{"compound": "K3Ce3Al3As2S18", "space_group": "C2", "method": "ML-r2SCAN+rVV10 shifted to the HSE06 gap", "ideal solar cell efficiency η (thickness L = 0.5 μm, direct absorption) [%]": 19.4}